Machine-learning estimates, not calculations

According to ML-predicted r2SCAN+rVV10, a film of cubic ZnSe(110) on tetragonal HgCdTe2(100) [zincblende (110)] has a work per unit area to separate the interface into two free surfaces of 0.2 J m⁻².

According to ML-predicted r2SCAN+rVV10, a film of hexagonal Pd2Ge(10-10) on cubic Tl2PtCl6(100) (remark: this method failed a lab check: work of separation) has a work per unit area to separate the interface into two free surfaces of 0.7 J m⁻².

At the ML-predicted r2SCAN+rVV10 level, a film of orthorhombic V3B4(110) on cubic HfC(100) shows a work per unit area to separate the interface into two free surfaces of 3.2 J m⁻².

According to ML-predicted r2SCAN+rVV10, Li(110) in contact with Sr-terminated SrZrO3(101) (remark: this method failed a lab check: a work of adhesion's change between two substrates) has a reversible work per unit area to separate the interface into two free surfaces of 0.9 J m⁻².

At the ML-predicted r2SCAN+rVV10 level, a film of orthorhombic HfSi(001) on tetragonal GeO2(100) (remark: this method failed a lab check: work of separation) shows a work per unit area to separate the interface into two free surfaces of 1.5 J m⁻².

According to ML-predicted r2SCAN+rVV10, a film of β-Co(111) on hexagonal AlB2(10-12) has a work per unit area to separate the interface into two free surfaces of 3.9 J m⁻².

According to ML-predicted r2SCAN+rVV10, a film of tetragonal Ba2PbO4(110) on cubic BaS(100) has a work per unit area to separate the interface into two free surfaces of 0.8 J m⁻².

At the ML-predicted r2SCAN+rVV10 level, Im-3m W(100) on R-3m CuAlO2(01-12) (remark: this method failed a lab check: work of separation) shows a work per unit area to separate the interface into two free surfaces of 2.2 J m⁻².

According to ML-predicted r2SCAN+rVV10, a film of triclinic CaGe2O5(10-1) on tetragonal Ba2ZrO4(110) has a work per unit area to separate the interface into two free surfaces of 1.7 J m⁻².

At the ML-predicted r2SCAN+rVV10 level, a film of trigonal BaMg2Bi2(10-11) on orthorhombic SrCaGe(100) shows a work per unit area to separate the interface into two free surfaces of 0.9 J m⁻².

At the ML-predicted r2SCAN+rVV10 level, a film of cubic C(100) on cubic Y2Ti2O7(100) shows a work per unit area to separate the interface into two free surfaces of 1.7 J m⁻².

At the ML-predicted r2SCAN+rVV10 level, a film of L12 Ni3Si(111) on trigonal GeO2(10-11) (remark: this method failed a lab check: work of separation) shows a work per unit area to separate the interface into two free surfaces of 2 J m⁻².

At the ML-predicted r2SCAN+rVV10 level, a film of cubic Xe(111) on hexagonal Al5C3N(0001) shows a work per unit area to separate the interface into two free surfaces of 0.2 J m⁻².

At the ML-predicted r2SCAN+rVV10 level, a film of cubic AlAs(111)B on rhombohedral Sr2NI(0001) shows a work per unit area to separate the interface into two free surfaces of 0.3 J m⁻².

At the ML-predicted r2SCAN+rVV10 level, a film of tetragonal PaAs2(001) on trigonal CaMg2Sb2(0001) (remark: this method failed a lab check: work of separation) shows a work per unit area to separate the interface into two free surfaces of 0.8 J m⁻².

According to ML-predicted r2SCAN+rVV10, R-3m Bi4Se3(0001) on P63/mmc Nb2AlC(0001) has a work per unit area to separate the interface into two free surfaces of 3 J m⁻².

At the ML-predicted r2SCAN+rVV10 level, Pnma Sb2S3(101) on Pm-3m CsPbCl3(100) shows a work per unit area to separate the interface into two free surfaces of 0.3 J m⁻².

According to ML-predicted r2SCAN+rVV10, a film of rhombohedral CdCl2(0001) on monoclinic PbTi3O7(001) has a work per unit area to separate the interface into two free surfaces of 0.4 J m⁻².

At the ML-predicted r2SCAN+rVV10 level, a film of high-temperature hexagonal BaAl2O4(0001) on trigonal SrGeTeO6(0001) shows a work per unit area to separate the interface into two free surfaces of 1.4 J m⁻².

At the ML-predicted r2SCAN+rVV10 level, a film of hexagonal TiB2(10-12) on hexagonal Hf2S(0001) shows a work per unit area to separate the interface into two free surfaces of 4.8 J m⁻².

At the ML-predicted r2SCAN+rVV10 level, a film of hexagonal Pt2B(0001) on hexagonal LaZn5(0001) shows a work per unit area to separate the interface into two free surfaces of 3.9 J m⁻².

At the ML-predicted r2SCAN+rVV10 level, a film of tetragonal CoPt(100) on orthorhombic Ni2Si(100) shows a work per unit area to separate the interface into two free surfaces of 4.6 J m⁻².

At the ML-predicted r2SCAN+rVV10 level, a film of monoclinic CoGe(110) on hexagonal Zr(10-11) shows a work per unit area to separate the interface into two free surfaces of 4.5 J m⁻².

At the ML-predicted r2SCAN+rVV10 level, I4/mcm Ni2B(110) on Pm-3m CsPbF3(100) (remark: this method failed a lab check: work of separation) shows a work per unit area to separate the interface into two free surfaces of 1.1 J m⁻².